Predictions of a model fitted to DFT for real and hypothetical materials (not simulated directly):

OsTc2B2 [P4/mnc, tetragonal] | ML-DFT (r2SCAN) | estimated bandgap 0.0 eV
Ga20Mo2Ca [Fd-3m, cubic] | ML-DFT (r2SCAN) | estimated bandgap 0.0 eV
Au5Cu10Y18La12 [Immm, orthorhombic] | ML-DFT (r2SCAN) | estimated bandgap 0.0 eV
GaSr2NaSbF11 [Pm, monoclinic] | ML-r²SCAN+rVV10 | estimated bandgap 5.2 eV
MnSiAs2O6 [P-1] | ML-r²SCAN+U | estimated bandgap 3.6 eV
Nb5TiSiSb [Pmm2, orthorhombic] | ML-DFT (r2SCAN) | estimated bandgap 0.0 eV
Sc4BSi3 [Pmm2, orthorhombic] | ML-DFT (r2SCAN) | estimated bandgap 0.0 eV
PrCoS [F-43m] | ML-r²SCAN+rVV10 (remark: 4f levels left out) | estimated bandgap 0.4 eV
MnFe2F8·2H2O [C2/c] | ML-r²SCAN+U | estimated bandgap 1.5 eV
KRb2Se3S9 [C2/c] | ML-DFT (r2SCAN) | estimated bandgap 1.4 eV
CaFe2O2 [I4/mmm] | ML-r²SCAN+rVV10 | estimated bandgap 0.0 eV
Dy4Ba3O9 [R32, rhombohedral] | ML-r²SCANh (remark: 4f levels left out) | estimated bandgap 4.7 eV
Ra2Eu4Si2Pb3O16 [P-1, triclinic] | ML-DFT (r2SCAN) | estimated bandgap 0.0 eV
SnZn8AlBa10 [P4/mmm, tetragonal] | ML-DFT (r2SCAN) | estimated bandgap 0.0 eV
SnTiZrC [P-6m2, hexagonal] | ML-DFT (r2SCAN) | estimated bandgap 0.0 eV
PtLa2CaO6 [P2_1/c, monoclinic] | ML-r²SCAN+rVV10 | estimated bandgap 2.7 eV
CeSbO3 [P2_1/m, monoclinic] | ML-r²SCAN+U | estimated bandgap 0.9 eV
YAgCa2Te4 [P2/m, monoclinic] | ML-r²SCAN+rVV10 | estimated bandgap 0.8 eV
Ba4OBr6 [P6_3mc, hexagonal] | ML-r²SCAN+rVV10 | estimated bandgap 4.8 eV
AgSr2O [C2, monoclinic] | ML-DFT (r2SCAN) | estimated bandgap 0.0 eV
Sr2AlBPt2 [Cmmm, orthorhombic] | ML-DFT (r2SCAN) | estimated bandgap 0.0 eV
Ga4Pt4Y3 [C2/m, monoclinic] | ML-DFT (r2SCAN) | estimated bandgap 0.0 eV
C16H20Ag2MgN2O22 [P-1, triclinic] | ML-r²SCAN+rVV10 | estimated bandgap 1.8 eV
Ge2Si3Se5 [Pnma] | ML-r²SCAN+rVV10 | estimated bandgap 0.5 eV